Surrogate-model predictions

Within ML-r2SCAN+rVV10, cubic LaS(100) on orthorhombic InI(010) (remark: this method failed a lab check: work of separation) is found to have a work per unit area to separate the interface into two free surfaces of 0.66 J/m^2. Within ML-r2SCAN+rVV10, P4/mmm CoPt(001) on Pnma Sr2Ge(001) (remark: this method failed a lab check: work of separation) is found to have a work per unit area to separate the interface into two free surfaces of 2.53 J/m^2. Ta(110) on Li-ended LiAlO2(101) (γ-LiAlO2 structure) was studied in ML-r2SCAN+rVV10 (remark: this method failed a lab check: a work of adhesion's change between two substrates), where its reversible work per unit area to separate the interface into two free surfaces equals 1.16 J/m^2. rhombohedral Sb(0001) on orthorhombic Cu₃Sn(021) was studied in ML-r2SCAN+rVV10, where its work per unit area to separate the interface into two free surfaces equals 0.8 J/m^2. P-3m1 SiTe2(0001) on P63/m Nb3Se4(10-10) was studied in ML-r2SCAN+rVV10, where its work per unit area to separate the interface into two free surfaces equals 1.27 J/m^2. cubic TmAu(111) on trigonal BaMg₂P₂(0001) was studied in ML-r2SCAN+rVV10 (remark: this method failed a lab check: work of separation), where its work per unit area to separate the interface into two free surfaces equals 1.49 J/m^2. Tl(0001) on C-ended W2C(110) (ζ-Fe2N structure) was studied in ML-r2SCAN+rVV10 (remark: this method has passed no lab check, and failed one on pairs that react), where its reversible work per unit area to separate the interface into two free surfaces equals 1.52 J/m^2. Fddd TiSi2(010) on Fm-3m Rh(100) was studied in ML-r2SCAN+rVV10, where its work per unit area to separate the interface into two free surfaces equals 5.13 J/m^2. K(110) bonded to Zr-terminated orthorhombic perovskite-type SrZrO₃(010) was studied in ML-r2SCAN+rVV10 (remark: this method failed a lab check: a work of adhesion's change between two substrates), where its reversible work per unit area to separate the interface into two free surfaces equals 0.64 J/m^2. Im-3m Nb(110) on R-3c Zr3O(0001) was studied in ML-r2SCAN+rVV10, where its work per unit area to separate the interface into two free surfaces equals 4.34 J/m^2. Within ML-r2SCAN+rVV10, tetragonal BaCu₂O₂(001) on t-HfO₂(001) is found to have a work per unit area to separate the interface into two free surfaces of 1.02 J/m^2. δ-TaNi₃(010) on rhombohedral RbHoSe₂(101̄4) was studied in ML-r2SCAN+rVV10 (remark: this method failed a lab check: work of separation), where its work per unit area to separate the interface into two free surfaces equals 1.79 J/m^2. Within ML-r2SCAN+rVV10, rhombohedral Ba₃Nb₂O₈(011̄5) on orthorhombic Sr₃Sn₂O₇(100) is found to have a work per unit area to separate the interface into two free surfaces of 0.72 J/m^2. Within ML-r2SCAN+rVV10, cubic V₃Sn(100) on CsCl-type YAg(100) is found to have a work per unit area to separate the interface into two free surfaces of 3.08 J/m^2. hexagonal Ru(101̄1) on rhombohedral RbNdS₂(101̄1) was studied in ML-r2SCAN+rVV10 (remark: this method failed a lab check: work of separation), where its work per unit area to separate the interface into two free surfaces equals 1.33 J/m^2. rhombohedral RbHoSe₂(0001) on SnSe(100) (Pnma) was studied in ML-r2SCAN+rVV10, where its work per unit area to separate the interface into two free surfaces equals 0.24 J/m^2. tetragonal CoGa₃(001) on fcc Cu(100) was studied in ML-r2SCAN+rVV10, where its work per unit area to separate the interface into two free surfaces equals 2.71 J/m^2. Within ML-r2SCAN+rVV10, Fm-3m GeTe(110) on Fm-3m CsH(100) is found to have a work per unit area to separate the interface into two free surfaces of 0.3 J/m^2. Within ML-r2SCAN+rVV10, Fd-3m HfMo2(100) on Pm-3m TmAu(100) is found to have a work per unit area to separate the interface into two free surfaces of 3.61 J/m^2. P63/mmc Os(10-10) on I4/mmm ZrAl3(001) was studied in ML-r2SCAN+rVV10, where its work per unit area to separate the interface into two free surfaces equals 5.01 J/m^2. cubic TiW(111) [bcc (111)] on tetragonal ZnF₂(100) was studied in ML-r2SCAN+rVV10 (remark: this method failed a lab check: work of separation), where its work per unit area to separate the interface into two free surfaces equals 2.54 J/m^2. monoclinic Ta₂Te₃(201̄) on rhombohedral Ge₄As₂Te₇(0001) was studied in ML-r2SCAN+rVV10 (remark: this method failed a lab check: work of separation), where its work per unit area to separate the interface into two free surfaces equals 0.25 J/m^2. hexagonal Be(101̄1) on orthorhombic CaCl₂(010) was studied in ML-r2SCAN+rVV10 (remark: this method failed a lab check: work of separation), where its work per unit area to separate the interface into two free surfaces equals 0.45 J/m^2. Within ML-r2SCAN+rVV10, B35 CoSn(101̄0) on monoclinic TaTe₂(201̄) is found to have a work per unit area to separate the interface into two free surfaces of 1.13 J/m^2.